Machine-learning estimates, not calculations

[ML-predicted r²SCAN+rVV10] Ag2O3(010) (Fdd2)/MgAl2Se4(0001) (R-3m) junction: work of separation = 0.6 J/m²
[ML-predicted r²SCAN+rVV10] Zn(0001) (P63/mmc)/RuO2(110) (P42/mnm) junction: work of separation = 1.6 J/m²